Neural-network predictions for possibly hypothetical materials:

Pt4Pd3HfS16 in No. 83
functional: ML-DFT-r2SCAN
elastic tensor component C44: 28.7 GPa

ZnBi4IrRh in Pm
functional: ML-DFT-r2SCAN
elastic tensor component C44: 27.8 GPa

BiInO3 in R3c
functional: ML-DFT-r2SCAN
elastic tensor component C44: 32.8 GPa

Ba4GaHgO3 in I4/mmm
functional: ML-r2SCAN+rVV10
elastic tensor component C44: 19.2 GPa

AlGaMgSiN4 in No. 7
functional: ML-r2SCAN+rVV10
elastic tensor component C44: 112.6 GPa

Ru15Ni5Al4Ti16 in No. 115
functional: ML-DFT-r2SCAN
elastic tensor component C44: 102.1 GPa

Nb7IrSe3S9 in R-3m
functional: ML-r2SCAN+rVV10
elastic tensor component C44: 48.2 GPa

Rh6FeCu5O13 in No. 42
functional: ML-r2SCAN+U
elastic tensor component C44: 26.2 GPa

Sr3S4 in No. 14
functional: ML-DFT-r2SCAN
elastic tensor component C44: 29.7 GPa

potassium sulfocyanate (KSCN) in No. 62
functional: ML-DFT-r2SCAN
elastic tensor component C44: 8.7 GPa

ScZrZnRu in Pmmm
functional: ML-DFT-r2SCAN
elastic tensor component C44: 66.5 GPa

BaY2Zn3 in P4/mmm
functional: ML-DFT-r2SCAN
elastic tensor component C44: 30.4 GPa

Au8Ba3Sn in No. 160
functional: ML-DFT-r2SCAN
elastic tensor component C44: 16.9 GPa

La2Y3Sc9O3 in P4/nmm
functional: ML-r2SCAN+rVV10
elastic tensor component C44: 44.6 GPa

BiY12AsS6Br3 in No. 25
functional: ML-DFT-r2SCAN
elastic tensor component C44: 40.0 GPa

GeNi3O5 in Cmcm
functional: ML-r2SCAN+U
elastic tensor component C44: 79.4 GPa

Rh7Ga7Zn2Sc16Hf in No. 111
functional: ML-DFT-r2SCAN
elastic tensor component C44: 58.2 GPa

Ga4ZnSb4S in No. 160
functional: ML-r2SCAN+rVV10 and r2SCAN
elastic tensor component C44: 29.3 GPa

AlGe3Zn8 in No. 156
functional: ML-DFT-r2SCAN
elastic tensor component C44: 22.3 GPa

Ru3Rh3Hf2 in No. 47
functional: ML-DFT-r2SCAN
elastic tensor component C44: 158.0 GPa

LaSc2MnGe2Pd3 in No. 189
functional: ML-DFT-r2SCAN
elastic tensor component C44: 52.9 GPa

Mo2NbO8F in No. 11
functional: ML-r2SCAN+rVV10
elastic tensor component C44: 34.7 GPa

LuSbIn2 in Cmcm
functional: ML-DFT-r2SCAN
elastic tensor component C44: 22.7 GPa

In6Sr5 in No. 65
functional: ML-DFT-r2SCAN
elastic tensor component C44: 18.4 GPa

RbY4S2 in No. 63
functional: ML-DFT-r2SCAN
elastic tensor component C44: 16.9 GPa

RhTi2Sn4 in C2/m
functional: ML-DFT-r2SCAN
elastic tensor component C44: 53.4 GPa

Al3Sr8 in No. 2
functional: ML-DFT-r2SCAN
elastic tensor component C44: 15.5 GPa

B12H12CdN10O2 in No. 14
functional: ML-r2SCAN+rVV10
elastic tensor component C44: 8.5 GPa

Ni6BeTi12Zr3P11 in No. 1
functional: ML-DFT-r2SCAN
elastic tensor component C44: 110.6 GPa

ordered ScCu2Ga1.5Al0.5 in No. 115
functional: ML-DFT-r2SCAN
elastic tensor component C44: 43.7 GPa

InSr2Au8 in No. 12
functional: ML-DFT-r2SCAN
elastic tensor component C44: 21.9 GPa

La2Cd4Ge14O35 in I4/mmm
functional: ML-DFT-r2SCAN
elastic tensor component C44: 65.4 GPa